Machine-learning estimates, not calculations

compound & theory & remark & work of separation [J/m²] \\
\hline
NdMg2(111) (Fd-3m)/HfO2(101) (P42/nmc) & surrogate r2SCAN+rVV10 & this method failed a lab check: work of separation & 1.53 \\
Pmn21 Cu2CdSiSe4(010) on P2/c LuTaO4(010) & surrogate r2SCAN+rVV10 & - & 0.25 \\
ZnAl2O4(110) (Fd-3m)/Cu3NbSe4(110) (P-43m) & surrogate r2SCAN+rVV10 & - & 0.87 \\
Sr(0001) (P63/mmc)/V2AlC(0001) (P63/mmc) & surrogate r2SCAN+rVV10 & - & 1.99 \\
TiRe(111) (Pm-3m)/NaLuS2(0001) (R-3m) & surrogate r2SCAN+rVV10 & this method failed a lab check: work of separation & 1.04 \\
BaAg5(0001) (P6/mmm)/SiO2(101) (I-42d) & surrogate r2SCAN+rVV10 & this method failed a lab check: work of separation & 2.02 \\
ZnSiO3(110) (C2/c)/Ba2ZrS4(001) (I4/mmm) & surrogate r2SCAN+rVV10 & - & 0.84 \\
Nb3Pt(111) (Pm-3n)/SnS2(0001) (P-3m1) & surrogate r2SCAN+rVV10 & this method failed a lab check: work of separation & 3.93 \\
HfSi2(001) (Cmcm)/MgS(100) (Fm-3m) & surrogate r2SCAN+rVV10 & this method failed a lab check: work of separation & 0.87 \\
V2AlC(0001) (P63/mmc)/Pd3S(001) (Cmcm) & surrogate r2SCAN+rVV10 & - & 4.09 \\
Ca-ended CaZrO3(010) with a V(110) overlayer & surrogate r2SCAN+rVV10 & this method failed a lab check: a work of adhesion's change between two substrates & 1.61 \\
Co2B(101) (I4/mcm)/CuAl2(101) (I4/mcm) & surrogate r2SCAN+rVV10 & - & 3.95 \\